Machine-learning estimates, not calculations

ML-r²SCAN+rVV10 predicts that Pm-3m ZrIr3(100) on C2/m Ni3Sn4(100) has a work of separation of 3.98 J m-2. ML-r²SCAN+rVV10 gives Fm-3m Ag(110) on Fm-3m Na2S(111) (remark: this method failed a lab check: work of separation) a work of separation of 0.72 J m-2. ML-r²SCAN+rVV10 predicts that fcc Co(111) on top of trigonal TiSe2(0001) has a work of separation of 1.36 J m-2. ML-r²SCAN+rVV10 gives tetragonal V3B2(201) on top of tetragonal SrS2(112) (remark: this method failed a lab check: work of separation) a work of separation of 3 J m-2. ML-r²SCAN+rVV10 gives Al(111) on C-ended Ti3AlC(111) (antiperovskite structure) (remark: this method has passed no lab check, and failed one on pairs that react) a work of separation of 3.11 J m-2. ML-r²SCAN+rVV10 predicts that Ca(111) deposited on Ta-ended aluminium diboride-structured TaB2(0001) (remark: this method has passed no lab check, and failed one on pairs that react) has a work of separation of 2.14 J m-2. ML-r²SCAN+rVV10 predicts that monoclinic Ni3Sn4(001) on top of cubic Rb2TeCl6(110) (remark: this method failed a lab check: work of separation) has a work of separation of 0.37 J m-2. ML-r²SCAN+rVV10 gives P63/mmc Hf2S(10-10) on Pm-3m BaMoO3(111) a work of separation of 2.14 J m-2. ML-r²SCAN+rVV10 gives P-62m TaN(10-10) on Cmc21 BaZnF4(110) (remark: this method failed a lab check: work of separation) a work of separation of 1.92 J m-2. ML-r²SCAN+rVV10 gives C15 MgCu2(100) on top of tetragonal InBi(001) a work of separation of 1.69 J m-2. ML-r²SCAN+rVV10 gives hexagonal Ti(10-11) on top of tetragonal Mo3B2(110) a work of separation of 5.85 J m-2. ML-r²SCAN+rVV10 gives Cmcm TiSi2(001) on Im-3m Li(100) a work of separation of 1.75 J m-2. ML-r²SCAN+rVV10 gives rhombohedral NdAlO3(01-12) on top of kesterite Cu2ZnSnS4(001) a work of separation of 1.6 J m-2. ML-r²SCAN+rVV10 predicts that Heusler Co2FeGa(100) on top of hexagonal MoN(10-10) has a work of separation of 4.04 J m-2. ML-r²SCAN+rVV10 predicts that B2 YAg(100) on top of cubic Mg3NF3(100) (remark: this method failed a lab check: work of separation) has a work of separation of 1.21 J m-2. ML-r²SCAN+rVV10 predicts that tetragonal TiGa3(101) on top of rock-salt NaI(100) (remark: this method failed a lab check: work of separation) has a work of separation of 0.36 J m-2. ML-r²SCAN+rVV10 gives Co(0001) deposited on fluorite-structured BaF2(110) (remark: this method failed a lab check: a work of adhesion's change between two substrates) a work of separation of 0.44 J m-2. ML-r²SCAN+rVV10 predicts that tetragonal TiSb2(112) on top of hexagonal Ta3AlC2(0001) has a work of separation of 3.53 J m-2. ML-r²SCAN+rVV10 gives cubic Pd3Sn(100) on top of cubic BaS(100) (remark: this method failed a lab check: work of separation) a work of separation of 1.37 J m-2. ML-r²SCAN+rVV10 predicts that L12 VRh3(100) on top of tetragonal AuI(001) (remark: this method failed a lab check: work of separation) has a work of separation of 1.38 J m-2. ML-r²SCAN+rVV10 gives Pnma BiCuS2(001) on Pnnm FeSe2(101) a work of separation of 0.47 J m-2. ML-r²SCAN+rVV10 gives orthorhombic ScGe(010) on top of rhombohedral Th3N4(0001) (remark: this method failed a lab check: work of separation) a work of separation of 1.53 J m-2. ML-r²SCAN+rVV10 gives cubic YIr2(111) on top of cubic Ag2O(110) (remark: this method failed a lab check: work of separation) a work of separation of 3.9 J m-2. ML-r²SCAN+rVV10 predicts that cubic ScB12(111) on top of hexagonal ZrB2(10-11) has a work of separation of 4.65 J m-2. ML-r²SCAN+rVV10 gives Pm-3m YbHg(110) on Fm-3m ZrB12(110) a work of separation of 2.91 J m-2. ML-r²SCAN+rVV10 predicts that cubic KHgF3(110) on top of cubic AlAs(110) has a work of separation of 2.04 J m-2. ML-r²SCAN+rVV10 gives tetragonal Sr2TiO4(001) on top of cubic AlAs(110) a work of separation of 1.12 J m-2. ML-r²SCAN+rVV10 gives spinel MgIn2S4(100) on top of orthorhombic Rb2Se3(010) a work of separation of 0.57 J m-2. ML-r²SCAN+rVV10 predicts that half-Heusler LiZnP(110) on top of orthorhombic LaInO3(100) has a work of separation of 1.37 J m-2. ML-r²SCAN+rVV10 gives tetragonal FePt(001) on top of zircon-type HfSiO4(101) (remark: this method failed a lab check: work of separation) a work of separation of 1.68 J m-2. ML-r²SCAN+rVV10 gives orthorhombic YGe(111) on top of fcc Al(100) a work of separation of 1.79 J m-2. ML-r²SCAN+rVV10 gives tetragonal CuAu(001) on top of pyrite-type PdAs2(110) a work of separation of 2.48 J m-2.